Compound & Space group & Theory & Estimated band gap with spin-orbit coupling [eV] \\
\hline
Al4WTi5 & P4/mmm & ML-r2SCAN meta-GGA & 0.0 \\
BiNb3As2O12 & Pmma & ML-GW (G0W0 from r²SCAN) & 3.7 \\
Pt2Ba2Ge & C2/c & ML-r2SCAN meta-GGA & 0.0 \\
YW2Si2P & P4/mmm & ML-r2SCAN meta-GGA & 0.0 \\
Ti3TaC2P2 & P3m1 & ML-r2SCAN meta-GGA & 0.0 \\
Ni4Hg & I4/m & ML-r2SCAN meta-GGA & 0.0 \\
RbSbF4 & Ama2 & ML-HSE06 hybrid DFT & 5.9 \\
BiOF & Pnma & ML-HSE06 hybrid DFT & 4.0 \\
NbAlCaO5 & P21/c & ML-HSE06 hybrid DFT & 5.0 \\
InPO4 & P-1 & ML-HSE06 hybrid DFT & 4.9 \\
CeZr2Zn3N6 & P-1 & ML-r²SCANh & 2.2 \\
AlMoTiZr & Cmm2 & ML-r2SCAN meta-GGA & 0.0 \\